The numbers that follow are not calculations or measurements: all are machine-learned estimates of what the specified method would give. Some random noise has been added.

The ML-HSE06 data give the binding energy (neutral pair relative to its separate neutral parts, positive if bound) for the As_B substitutional defect and one F atom in place of a host N atom side by side in BN (P63/mmc) as 4.69 eV.
The short answer is that the ML-HSE06 binding energy (separated minus paired, all defects neutral) for a complex of Ag at an interstitial site and an interstitial Ni atom at nearest-neighbour separation in θ-Al2O3 is 1.0 eV.
The table lists the ML-HSE06 binding energy (cost of moving the two defects far apart, all species neutral) for an extra W atom on the monolayer and the Zr adatom in adjacent positions in the monolayer MoTe2 lattice as about 2.4 eV.
ML-HSE06 puts the binding energy for one Cu atom in an interstitial position and Si at a site normally held by O on neighbouring sites in In2O3 (Ia-3) (remark: all defects neutral) at 1.00 eV.
Going by ML-HSE06, the pairing energy (isolated neutral defects minus neutral pair, positive if bound) for a defect pair in CeO2 with the O vacancy next to a single Au interstitial should be about 3.5 eV.
ML-HSE06 binding energy (drop in energy from two distant neutral defects to one neutral pair) for SnO2 (P42/mnm) containing a single C interstitial and the vanadium interstitial as nearest neighbours: about 2.43 eV.
[ML-HSE06] The neutral complex binding energy for F occupying one O site directly beside one Se atom in place of a host O atom in α-Al2O3 is about 0.6 eV.
The binding energy obtained with ML-HSE06 for monolayer MoS2 containing one F atom adsorbed on the sheet and an adsorbed Mn atom as nearest neighbours (remark: all defects neutral) is about 4.3 eV.
With ML-HSE06, the binding energy (drop in energy from two distant neutral defects to one neutral pair) for HfZrO4 containing one Ag atom in an interstitial position and As at a site normally held by O as nearest neighbours is 3.2 eV.
For the binding energy (energy released when two neutral defects form a neutral pair) for a single Hf atom replacing Ga and Se occupying one As site on neighbouring sites in zinc-blende GaAs, the ML-HSE06 value is 0.83 eV.
Using ML-HSE06, we find that the binding energy (separated minus paired, all defects neutral) for the first-neighbour pair formed by substitutional Ag on the Ga site and C at an interstitial site in GaAs (F-43m) is 1.0 eV.
Density functional theory with ML-HSE06 puts the defect-pair binding energy (all species neutral, positive for attraction) for Sn occupying one Y site and an extra Cu atom between lattice sites side by side in Y2O3 at 0.4 eV.
In the case of a pair of adjacent defects in ZnO (P63mc) comprising the O interstitial and Te substituting for O (remark: all defects neutral), the defect-pair binding energy from ML-HSE06 is 0.2 eV.
System: a defect pair in zinc-blende AlAs with a single Pd interstitial next to Au on the Al sublattice (remark: all defects neutral); functional: ML-HSE06; pair binding energy: 2.0 eV.
The ML-HSE06 data give the defect-defect binding energy for the nearest-neighbour configuration of Sr occupying one Ga site and W at a site normally held by In in InGaZnO4 (P2/m) (remark: all defects neutral) as 1.6 eV.
